Estimated by a model fitted to DFT

ML-r2SCAN+rVV10 predicts that a film of TiGa3(112) [I4/mmm] on LaTaO4(001) [P21/c] (remark: this method failed a lab check: work of separation) has a work of separation of 1 J/m2. ML-r2SCAN+rVV10 gives Pb(001) on a Ta-terminated tungsten carbide-type TaN(0001) substrate (remark: this method has passed no lab check, and failed one on pairs that react) a work of separation of 2.7 J/m2. ML-r2SCAN+rVV10 gives Pnma LaLuO3(100) on F-43m AlAs(110) a work of separation of 2 J/m2. ML-r2SCAN+rVV10 gives a film of ScAl3(111) [Pm-3m] on B13C2(0001) [R-3m] a work of separation of 3.6 J/m2. ML-r2SCAN+rVV10 predicts that Os(0001) on a La-terminated La2SiO5(010) substrate (remark: this method failed a lab check: a work of adhesion's change between two substrates) has a work of separation of 1.1 J/m2. ML-r2SCAN+rVV10 gives a film of TmNiSb(100) [F-43m] on KCl(100) [Fm-3m] a work of separation of 0.7 J/m2. ML-r2SCAN+rVV10 predicts that K(110) on a Si-terminated W5Si3(110) substrate (remark: this method has passed no lab check, and failed one on pairs that react) has a work of separation of 1 J/m2. ML-r2SCAN+rVV10 gives Fe(110) on NbB(111) (CrB structure) (remark: this method has passed no lab check, and failed one on pairs that react) a work of separation of 4.5 J/m2.